# Properties predicted by machine learning for possibly hypothetical materials (not simulated directly)

[ML-r²SCAN] Tl3W on amorphous HfSiO4 with 2 O/nm² between them (remark: a learned potential made the glass; this method failed a lab check): effective work function = 4.5 eV
[ML-r²SCAN] SiO2/CoHf interface (remark: a learned potential made the glass; this method failed a lab check): effective work function = 3.7 eV
[ML-r²SCAN] Al2O3/crystalline MoC interface (remark: a learned potential made the glass; this method failed a lab check): effective work function = 4.2 eV
[ML-r²SCAN] crystalline Zr3WN4 on amorphous SiO2 (remark: a learned potential made the glass; this method failed a lab check): effective work function = 4.3 eV
[ML-r²SCAN] ZrO2/crystalline MoZrN2 interface, interfacial oxygen 7 nm⁻² (remark: a learned potential made the glass; this method failed a lab check): effective work function = 4.8 eV
[ML-r²SCAN] HfSiO4/Ga3Y interface, interfacial oxygen 4.5 nm⁻² (remark: a learned potential made the glass; this method failed a lab check): effective work function = 4.1 eV
[ML-r²SCAN] ZrO2/RuW interface, interfacial oxygen 7 nm⁻² (remark: a learned potential made the glass; this method failed a lab check): effective work function = 4.8 eV
[ML-r²SCAN] crystalline Ni3Pt on amorphous ZrO2 with 7 O/nm² between them (remark: a learned potential made the glass; this method failed a lab check): effective work function = 5.8 eV
[ML-r²SCAN] Al2O3/crystalline W3ScN4 interface (remark: a learned potential made the glass; this method failed a lab check): effective work function = 4.5 eV
[ML-r²SCAN] SiO2/Co3Os interface (remark: a learned potential made the glass; this method failed a lab check): effective work function = 4.3 eV
[ML-r²SCAN] ZrO2/Tl3Cu interface, interfacial oxygen 4.5 nm⁻² (remark: a learned potential made the glass; this method failed a lab check): effective work function = 4.8 eV
[ML-r²SCAN] Co3Zr on amorphous ZrO2 (remark: a learned potential made the glass; this method failed a lab check): effective work function = 4.0 eV
[ML-r²SCAN] HfO2/Ir3Co interface (remark: a learned potential made the glass; this method failed a lab check): effective work function = 4.7 eV
[ML-r²SCAN] crystalline Ir3Zn on amorphous HfO2 with 4.5 O/nm² between them (remark: a learned potential made the glass; this method failed a lab check): effective work function = 5.4 eV
[ML-r²SCAN] Al2O3/W3Ca interface (remark: a learned potential made the glass; this method failed a lab check): effective work function = 3.3 eV
[ML-r²SCAN] Al2O3/AgTa interface (remark: a learned potential made the glass; this method failed a lab check): effective work function = 3.9 eV